Br0.9Cl0.1 has an ML-estimated bulk modulus K of approximately 5.6 GPa.